Estimated by a model fitted to DFT

When a Cu_Mg substitution paired with Ti substituting for Mg in rock-salt MgO is calculated with surrogate HSE06 (remark: shallow levels aren't counted), the distance of the +2/+1 level below the conduction band is 3.87 eV.

We ran ML-HSE06 on the first-neighbour pair formed by substitutional Lu on the Hf site and Cu on the Hf sublattice in monoclinic HfO2 (space group P21/c) (remark: shallow levels aren't counted) and found that its transition level below conduction band (+1/0) is 5.25 eV.